Estimated by a model fitted to DFT

{"formula": "diamond-cubic germanium", "case": "Sb_Ge–O_Ge center", "xc": "ML-HSE06", "pair binding energy (positive = bound) for (O_Ge–Sb_Ge)⁺ formed from O_Ge⁰ + Sb_Ge⁺ [eV]": 1.02}